Surrogate-model predictions (not first-principles results)

formula, method, remark, Schottky barrier height for electrons [eV]
tetragonal manganese aluminum (001)/orthorhombic distrontium silicide (100) interface, ML-r²SCAN+rVV10 with HSE06 band edges, this method failed a lab check, 0.30
hexagonal technetium(10-11)/orthorhombic lead bromide (100) interface, ML-r²SCAN+rVV10 with HSE06 band edges, this method failed a lab check, 1.23